Crystal; Functional; Remark; Electron barrier from the first layer into the second [eV]
Ge/HgxZn1−xS (x = 0.375) on a (001) GaAs substrate; ML-HSE06 + SOC; this method failed a lab check; -0.44
GaAs/Si0.375Ge0.625 on Si0.5Ge0.5(001); ML-HSE06 + SOC; this method failed a lab check; -0.08
GaAs/Si1−xGex (x = 0.0625) on a (110) In0.125Ga0.875As substrate; ML-HSE06 + SOC; this method failed a lab check; -0.30
In0.1875Al0.0625Ga0.75As/CdS0.8125Se0.1875 on InP(001); ML-HSE06 + SOC; this method failed a lab check; -0.14
AlAs1−xPx (x = 0.5625)/InxGa1−xP (x = 0.6875) on a (001) GaAs substrate; ML-HSE06 + SOC; this method failed a lab check; 0.10
In0.125Ga0.875As0.1875Sb0.8125/Al0.5625Ga0.4375As0.0625Sb0.9375 on a (001) InAs substrate; ML-HSE06 + SOC; this method failed a lab check; 0.67
InxGa1−xAs (x = 0.5625)/GaAs1−xSbx (x = 0.4375) on a (001) AlP substrate; ML-HSE06 + SOC; this method failed a lab check; 0.39
Hg0.3125Zn0.6875Se0.375Te0.625/Hg0.125Zn0.375Mg0.5S0.125Te0.875 on a (110) CdTe substrate; ML-HSE06 + SOC; this method failed a lab check; 0.83